Rough figures, taken from calculations and perturbed at random.

Modelling the Si_Zr–La_Zr center in m-O2Zr (remark: the host may rearrange around La_Zr–Si_Zr(+1)) with approximate DFT-r2SCAN, one finds that the pairing energy for (La_Zr–Si_Zr)[+] formed from La_Zr[0] + Si_Zr[+] (> 0 is attractive) is 0.7 eV.
Within the approximate DFT-r2SCAN approximation, the pairing energy for (B_C–Vac_Si)[3−] formed from B_C[−] + Vac_Si[2−] (> 0 is attractive) for the Vac_Si–B_C center in 4H-CSi (P63mc) (remark: B_C–v_Si can rearrange into a lower defect; v_Si can rearrange into a lower defect) takes the value about -0.11 eV.
If approximate DFT-HSE06 is used for B on Si's site next to B on Si's site in β-Si3N4 (P63/m) (remark: the host may rearrange around B_Si–B_Si(+1)), the resulting pairing energy for Fermi level at the valence band maximum (> 0 is attractive) is about 1.81 eV.
With exchange and correlation described by approximate PBE0, the pairing energy for (C_N–C_N)[+] formed from C_N[0] + C_N[+] (> 0 is attractive) for the C_N–C_N center in cubic BN is about 1.18 eV.
The approximate DFT-HSE06 functional places the pairing energy for (Al_Hf–Zr_Hf)[+] formed from Al_Hf[+] + Zr_Hf[0] (> 0 is attractive) for the Zr_Hf–Al_Hf center in ferroelectric orthorhombic HfO2 (remark: the host may rearrange around Al_Hf(+1)) at -0.24 eV.
The entry for the Ga_Si–C_Si center in alpha-quartz O2Si (remark: the host may rearrange around C_Si–Ga_Si(+1)) records the approximate DFT-HSE06 pairing energy for Fermi level at the valence band maximum (> 0 is attractive) as about 0.69 eV.
Approximate DFT-HSE06 pairing energy for (Ca_Hf–W_Hf)[2+] formed from Ca_Hf[0] + W_Hf[2+] (> 0 is attractive) for the W_Hf–Ca_Hf center in monoclinic HfO2 (remark: the host may rearrange around Ca_Hf–W_Hf(+2); the host may rearrange around Ca_Hf(0)): about 0.18 eV.
For B on C's site next to Ge on Si's site in 4H-SiC (P63mc), the approximate DFT-HSE06 pairing energy for (B_C–Ge_Si)[0] formed from B_C[0] + Ge_Si[0] (> 0 is attractive) is -0.07 eV.
Q: What is the approximate DFT-HSE06 pairing energy for Fermi level at the valence band maximum (> 0 is attractive) for Si on Ga's site next to a vacancy of In in CuAu-I ordered InGaAs2 (P-4m2, an ordered alloy) (remark: Si_Ga–v_In can rearrange into a lower defect; v_In can rearrange into a lower defect)? A: 0.10 eV.
